Output of a DFT surrogate for real and hypothetical materials:

ML-r2SCAN+rVV10 and r2SCAN run on C8H18Cu2I2N2 in P21/c finished: absolute infrared intensity of the most intense band = 271 km/mol
ML-HSE06 run on orthorhombic ErSiH in No. 63 (remark: 4f moments left out) finished: total magnetic moment per atom = 0.000 Bohr magnetons per atom
ML-HSE06+D3 run on Sc4Te3S3 in R3m finished: mean atomic volume = 24.1 Å³/atom
ML-r²SCAN run on tetragonal ScPd5B in No. 123 finished: reflectance at 650 nm = 51.0 %
ML-DD-r2SCANH with spin-orbit coupling run on rhombohedral BeZnHgTe3 in No. 167 finished: DD-r²SCANH Eg(min. direct) − Eg(fundamental) = 0.018 eV
ML-r²SCAN run on SrScIn2 in P4/mmm finished: reflectance at 633 nm = 56.4 %
ML-r2SCAN+rVV10 and r2SCAN run on monoclinic GeSb2Se7 in No. 14 finished: frequency ω of the strongest infrared-active mode = 211 cm⁻¹
ML-r2SCAN with HSE06 band edges run on orthorhombic SrAuSeH in No. 67, Se-site vacancy, under the most favorable growth conditions for the defect (remark: further charges may be stable) finished: formation energy in the +2 charge state with the Fermi level at the valence band maximum = 1.64 eV
ML-r²SCAN run on rhombohedral Se2SrSO6 in No. 148 finished: hole effective mass along c = 3.9 m0
ML-r2SCAN+SOC run on orthorhombic GaTaO4 in No. 65 finished: spin-splitting coefficient αCB = 0.0000 eV Å
ML-r2SCAN+rVV10 run on monoclinic CaLa2In8As4 in No. 4 finished: mass per unit volume = 6.41 g/cm³
ML-r²SCAN run on Cr5Mn2 in I-42m finished: C13 = 35 GPa